Al2TeO6 in P42/mnm was studied in ML-r2SCAN+U+rVV10, where its bulk modulus equals 233 GPa. Within ML-r2SCAN, SnAuAg2S4 in No. 156 is found to have a bulk modulus of 68 GPa. Within ML-r2SCAN+rVV10, Lu3GaO6 in R-3 is found to have a bulk modulus of 179 GPa. Within ML-r2SCAN, AgPt2Ca3 in No. 123 is found to have a bulk modulus of 62 GPa. Sb4TeMoO14 in No. 9 was studied in ML-r2SCAN+U, where its bulk modulus equals 131 GPa. Within ML-PBEsol, RhV in No. 221 is found to have a bulk modulus of 252 GPa. Rh2Ni13O16 in No. 166 was studied in ML-r2SCAN+U, where its bulk modulus equals 200 GPa. Within ML-r2SCAN+rVV10, BaClF5 in No. 11 is found to have a bulk modulus of 37 GPa.